Rough figures, taken from calculations and perturbed at random

1. sapphire (Al2O3), substitutional Cl on the O site and the Al vacancy on neighbouring sites: approximate HSE06 (remark: Cl_O–v_Al(+3) can rearrange into a lower defect; Cl_O–v_Al can rearrange into a lower defect; v_Al(+2) can rearrange into a lower defect; the host may rearrange around v_Al(+2); v_Al can rearrange into a lower defect) energy gain upon Cl_O(+1) + v_Al(+2) → Cl_O–v_Al(+3) 2.44 eV
2. m-HfO2, complex of the Li_i defect and Sr at a site normally held by Hf at nearest-neighbour separation: approximate HSE06 (remark: the host may rearrange around Sr_Hf–Li_i(+2); a lower state of Sr_Hf–Li_i(+2) may be missing; the host may rearrange around Sr_Hf–Li_i(+1)) thermodynamic charge transition level (+2/+1) from the valence band 0.75 eV